Surrogate-model predictions

| Compound | Space group | System | Theory | Remark | Result |
|---|---|---|---|---|---|
| alpha-Al2O3 | - | Be at a site normally held by Al with Ge occupying one Al site as its nearest neighbour | ML-HSE06 | shallow levels aren't counted | E_C − ε(-2/-4) 0.02 eV |
| zinc-blende GaAs | F-43m | Na_Ga substitutional defect immediately neighbouring one Be atom in place of a host Ga atom | surrogate HSE06 | shallow levels aren't counted | charge transition level (-1/-2) below the conduction band minimum 0.95 eV |
| m-HfO2 | - | B on Hf's site next to Ca on Hf's site | ML-HSE06 | shallow levels aren't counted | E_C − ε(+1/0) 4.99 eV |
| wurtzite AlN | P63mc | Ge_Al-Sn_Al pair | estimated HSE06 | shallow levels aren't counted | depth of the 0/-2 level below the CBM 0.68 eV |